1. InCuO(AsO4) [Amm2]: ML-r²SCAN+U stiffness coefficient c12 82 GPa